Calculated results with some random noise added

According to approximate r2SCAN, Ar_i diffusion in wurtzite aluminum nitride (No. 186) (charge state 0) (remark: r2SCAN's barrier changed by +0.46 eV from the smaller supercell to the larger, so it may not be converged in the cell's size) has a ΔEm for migration in the (0 0 1) plane of 1.36 eV.